Estimates, from a fitted model

# ML-estimated Debye θ [K]; ML-estimated thermal conductivity [W/(m K)]
Ca2SiTe2S2: 237 1.08
NdTlTe (neodymium thallium telluride): 171 8.5
AuNiAl2: 328 47.4
As3Pd: 283 11.2
Gd1.92La0.08SO2: 368 4.78
CeSi2BOs2: 335 4.11
intermetallic Mn2.4Ga0.95Sn0.05 (I4/mmm, No. 139): 383 8.0
ordered Ba0.5Sr0.5Cu5As2: 251 10.5
SrCaAuN (strontium calcium gold nitride): 240 1.43
HoOs4Sb12: 265 2.66
Ca2MgO3 (calcium magnesium oxide): 692 11.2
Zn2Ge (zinc germanide): 321 21.4
ZrNiTe (zirconium nickel telluride) (Pnma, No. 62): 264 5.1
Ni2AsSe2: 246 13.7
TaSe1.55Te0.45: 176 5.3
TmTa9I34 (thulium tantalum iodide): 111 0.73
Zr3SiC2: 595 27.8
SeCu3: 242 5.5
DyAs2 (dysprosium arsenide): 285 5.5
K2SrS2O8·2H2O: 322 0.91
Ca0.4Sr0.6Pd3P (calcium strontium palladium phosphide): 226 14.9
PrSb2Pt: 219 8.6
Mn2(OH)3Br: 312 2.40
Sr2C: 215 3.31